Machine-learning estimates for real and hypothetical materials (not first-principles results).

ML-HSE06 gives Yb2FeHgSbBr5 [P4mm] a predicted energy band gap of 1.13 eV.
ML-r²SCAN+U+rVV10 and PBEsol+U gives SnBr2·2H2O [C2/m, monoclinic] a static dielectric constant κ of 16.5.
ML-r²SCAN predicts that intermetallic SrLaLu2Zn20 [Fmmm, orthorhombic] has a Drude plasma energy ħΩ_p of 4.15 eV.
ML-r²SCAN+rVV10 gives monolayer HfSe2 on NiTe2 an energy per unit area to separate the interface into unrelaxed slabs of 0.28 J/m².
ML-r²SCAN predicts that Zr7Nb4Ni2N9 (zirconium niobium nickel nitride) [Fd-3m, cubic] has a ΔE_f of -1.50 eV atom⁻¹.
ML-r²SCAN with HSE06 band edges gives a Ge vacancy defect (VGe) in Ge15 Mg4 Nd1 O38 Ta1 [P-4b2, tetragonal] (remark: further charges may be stable; 4f levels left out) a (0/+1) donor level above the valence band of 1.34 eV.
ML-r²SCAN+U and HSE06 predicts that B1 Ge1 Mn1 O5 [Pnma, orthorhombic] has a static dielectric constant κ of 8.0.
ML-HSE06 gives ZnCrO4 [Cmcm] a predicted energy band gap of 3.36 eV.
an ML model of a dielectric-dependent hybrid + spin-orbit coupling gives β-Al0.25Ga1.75O3/β-Al0.5In0.5GaO3 on β-Al0.5In0.25Ga1.25O3(010) (remark: this method failed a lab check) a conduction band discontinuity ΔE_c (positive if higher in β-Al0.5In0.5GaO3) of -0.32 eV.
ML-r²SCAN+rVV10 with HSE06 band edges predicts that Cmc21 BaMgF4(010) on Fd-3m MgAl2O4(110) has a valence band discontinuity ΔE_v (positive if higher in BaMgF4) of -2.78 eV.
ML-r²SCAN gives dilute-limit Sn incorporation in alpha-Cr a heat of solution with respect to the pure elemental solute of 1.06 eV.
ML-r²SCAN+rVV10 predicts that C32H22Cl2P2O4Pd [P-1, triclinic] has a m_h* of 16.6 m_0.
ML-r²SCAN gives PtSb on amorphous SiO2 (remark: a learned potential made the glass) a work per unit area to separate the interface without relaxation of 0.04 J/m².
ML-r²SCAN predicts that PtHfO4 (platinum hafnium oxide) [Pnma, orthorhombic] (remark: without LO-TO splitting) has an ω_max(Γ) of 750 1/cm.
ML-r²SCAN+rVV10 gives amorphous Ba89Ag11 oxide (remark: a learned potential made the glass) a volumetric mass density of 5.67 g/cc.
ML-TASK gives Ag8 Cd2 S10 Sn1 Ti1 [Cmcm, orthorhombic] a predicted energy band gap of 1.19 eV.
ML-HSE06 predicts that K1 N2 Sb1 [I-42d, tetragonal] has a predicted energy band gap of 2.55 eV.
ML-r²SCAN predicts that AgGaP2 (silver gallium phosphide) [Pbcn, orthorhombic] has a Tr(κ_L)/3 of the isotopically pure material at room temperature (BTE, r2SCAN functional) of 3.13 W m-1 K-1.
ML-r²SCAN gives the interchange of one Ca atom and one Mg atom in intermetallic SrCa3Mg [Pm-3m, cubic] (charge: 0) a total energy change on exchanging the positions of two nearby atoms of 0.29 eV.
ML-HSE06 + spin-orbit coupling predicts that the junction between SiSn (6.25% Sn) and AlAsP (25% P) (substrate: Ge(110)) (remark: this method failed a lab check) has a conduction band discontinuity ΔE_c (positive if higher in AlAs0.75P0.25) of 0.31 eV.
ML-HSE06 gives the (012) face of Ca2GaTaO6 (calcium gallium tantalum oxide) [P2_1/m, monoclinic] (from the bulk band edges) an E_vac − E_VBM of 7.26 eV.
ML-r²SCAN predicts that CsRbBeF4 [P21/m] has an incompressibility of 26.8 GPa.
ML-r²SCAN+rVV10 predicts that Sb(0001) on ZnAl2O4(001) (spinel structure) (remark: this method failed a lab check) has a work of separation (WoS) of 0.36 J/m².
ML-r²SCAN with hybrid band edges predicts that 4H-SiC covered by Al0.6Zr0.4O1.24N0.31 (remark: a learned potential made the glass; this method failed a lab check) has an electron barrier height of 0.42 eV.